Task: estimate the ML-r²SCAN+rVV10 result for P4/mmm CuAu(001) on P63/mmc Nb2GaC(0001) (remark: this method failed a lab check).
Answer: work of separation 4.52 J/m^2

Q: What does ML-hybrid DFT (HSE06) give for Ti$_{4}$Ga$_{2}$PdRuO$_{12}$ [P$\bar{1}$, triclinic]?
A: The predicted band gap E$_{g}$ is 1.56 eV.

Task: estimate the ML-r²SCAN with HSE06 band edges result for the point defect Ti$_\text{Ag}$ in CsAgF$_{6}$ [Fm$\bar{3}$m, cubic] (remark: further charges may be stable).
Answer: acceptor ionization energy (0/−1) 2.96 eV

Q: What does ML-RPBE give for the (0001) face of Li$_{2}$NiP [P6$_{3}$/mmc, hexagonal]?
A: The E$_{ads}$(H) from RPBE is 0.03 eV.

Task: estimate the ML-DFT (r2SCAN) result for LaY$_{4}$NbPtO$_{11}$ [P$\bar{1}$, triclinic].
Answer: formation energy -3.34 eV per atom

Task: estimate the ML-DFT (r2SCAN) result for Pb on In2AsP(001).
Answer: γ$_{int}$ 0.51 J/m^2

Q: What does ML-DFT (r2SCAN) give for Ba$_{2}$MgC$_{6}$O$_{6}$N$_{6}$ [R$\bar{3}$, rhombohedral] (remark: without LO-TO splitting)?
A: The maximum zone-center phonon frequency (no LO-TO splitting) is 1573 1/cm.

Task: estimate the ML-DFT (r2SCAN) result for AgSF$_{6}$ [P$\bar{3}$1c, trigonal].
Answer: shear modulus G 5.1 GPa

Q: What does ML-r²SCAN+rVV10 give for amorphous Bi52Ga38Sr10 oxynitride with 19% N (remark: a learned potential made the glass)?
A: The Young's modulus is 58 GPa.

Q: What does ML-r²SCAN with HSE06 band edges give for the point defect Si$_\text{B}$ in Ca$_{3}$BN$_{3}$ [P4/mmm, tetragonal] (in the growth environment that most promotes this defect) (remark: further charges may be stable)?
A: The formation energy with the Fermi level at midgap is 2.50 eV.

Q: What does ML-DFT (r2SCAN) give for the neutral point defect V$_\text{Ga}$ in Mn$_{2}$Ga$_{2}$NiTeSn$_{2}$ [P$\bar{4}$m2, tetragonal] (gallium chemical potential at its upper limit)?
A: The E$_{form}$ is 0.51 eV.

Q: What does ML-r²SCAN+rVV10 give for the In(001)–single-layer α-In$_{2}$Se$_{3}$ (octahedral In down) interface?
A: The work per unit area to rigidly separate the interface is 0.51 J/m^2.